Machine-learning estimates for known or invented materials

1L-WSSe (Se side down) contacted by graphite by ML-r²SCAN+rVV10 → work of separation without relaxation 0.33 J/m²
1L-SnS2 contacted by Cd(10-10) by ML-r²SCAN+rVV10 → work of separation without relaxation 0.50 J/m²
monoclinic SrBiGaTiO6 [No. 6] by ML-r2SCAN meta-GGA → effective hole mass 2.28 m₀
orthorhombic intermetallic WMoRhIr [No. 47] by ML-r2SCAN meta-GGA → E_f -0.24 eV atom⁻¹